crystal, space group, case, functional, remark, result
Mg₉Bi₂Te₆, C2, (001) slab, ML-r2SCAN, -, surface energy 0.35 J/m2
LaCl₃, Cmcm, "(021) slab, from the bulk band edges", ML-HSE06, -, ionization energy 8.59 eV
NiCrO(PO4), C2/c, -, ML-r2SCAN+U, without LO-TO splitting, top optical phonon 1092 cm-1
PaInMnO₆, P312, -, ML-r2SCAN+U, without LO-TO splitting, top optical phonon 718 cm-1
Rh₃Ca₄H₁₂, Im3̄m, (110) slab, ML-r2SCAN, -, work function 2.86 eV
amorphous GaAsSb (atomic ratio Ga:As:Sb = 12:71:17), -, -, ML-r2SCAN+rVV10, a learned potential made the glass, formation energy -0.01 eV/atom
Y3PO6, R-3m, (11-23) surface, ML-r2SCAN+rVV10, -, surface energy 0.85 J/m2
GaSrO₂Br, C2/m, -, ML-r2SCAN, -, hole mass 4.7 m_e
TiN(001) on PbWO4(101) (scheelite structure), -, -, ML-r2SCAN+rVV10 with HSE06 band edges, -, electron barrier 0.84 eV
R-3m PtTe(0001) on R-3m Bi2Te2Se(0001), -, -, ML-r2SCAN+rVV10, this method failed a lab check, work of separation 0.33 J/m²
Sn₃N₄, Fd3̄m, Al at the Sn position (Al_Sn), ML-HSE06, further charges may be stable, transition level above valence band (0/-1) 0.24 eV
ordered CdTe₀.₈Se₀.₂, I4̄, -, ML-r2SCAN, -, electronic permittivity by r2SCAN 7.34